Estimates, from a fitted model

Columns: ML-estimated band gap [eV]; ML-estimated high-frequency dielectric constant; ML-estimated Youngs modulus [GPa]; ML-estimated formation energy [eV/atom]; ML-estimated thermal conductivity [W/(m K)]
Cs₂.₀₁Rb₀.₀₅Zn₁.₀₂Ge₀.₅₇Sn₀.₄₁Se₄ 2.2 4.4 23.5 -1.02 0.56
SnCsAsS₅ 2.3 4.9 26.9 -0.62 0.88
Cd₃TaTm₃Cs₄Te₁₂ 1.4 6.3 27.6 -1.10 0.52
FeBa₂SbO₆ 2.1 4.8 208 -2.45 4.79
AlHg₂AgSe₄ 1.0 7.9 43.9 -0.47 0.499
Al₇Rb₆As₆P₃ 1.7 6.2 45.0 -0.73 2.04
In₅TlS₈ 2.0 6.9 53 -0.72 1.04
K₂HgSbS₄H 2.5 4.8 23.1 -0.70 0.50
VBePr₂O₆ 1.0 4.8 179 -3.30 2.38
Zr₀.₄Hf₀.₆S₂ 1.8 7.2 62 -1.77 5.6
Ni0.9Fe0.1O 3.7 5.2 221 -1.30 13.0
BiFe₂EuO₆ 1.9 6.3 166 -2.06 3.10
NaAsGe₃Se₈ 2.0 7.0 30.4 -0.40 0.70
Na₂Si₂Hg₂.₉₁Cd₀.₀₉S₈ 2.9 5.2 36.4 -0.73 0.60
LiSb₂BiO₇ 3.3 4.4 161 -1.65 2.73
Zr₀.₉₅Hf₀.₀₅CoSb 0.9 16 203 -0.80 15.0
Si₄Se₄Ag 1.7 9 46.6 -0.30 1.12
Tl3Ta2PS11 1.9 6.1 27.1 -0.64 0.72
Al₀.₅₆In₀.₀₃B₀.₁₆₄Ga₀.₂₄₆N 4.7 4.4 301 -1.23 7.5
CuCoO₄ 0.9 9 106 -0.72 9.5
Ba3AgZrS6 2.1 5.7 68 -1.91 0.71
HfClO 1.6 5.0 80 -2.74 4.73
NiC2O2N1.75Cl0.25 [C2/m] 3.5 3.2 60 -0.54 4.60
MgY₄Se₇ 2.2 6.4 69 -2.02 1.64
F₂ [P6₃/mmc, hexagonal] 6.3 2.3 8.7 -0.22 2.47
Cu0.3Zn0.7O 2.2 4.6 116 -1.48 6.3
Ba2Gd0.94Sm0.06InS5 2.9 5.4 65 -1.98 0.96
Pb3Se0.9Mo0.1O5 3.3 4.7 39.1 -1.17 0.99
Lu2Ti1.98Hf0.02O7 3.6 5.1 268 -3.60 1.85
K₀.₂Cs₁.₈Sn₃Sb₂S₁₀ 2.3 6.1 32.8 -0.67 0.66
H₈PtCl₄O₄ 2.7 3.1 22.6 -0.83 1.79
BaIn2Te4 1.5 7.3 33.8 -0.89 0.75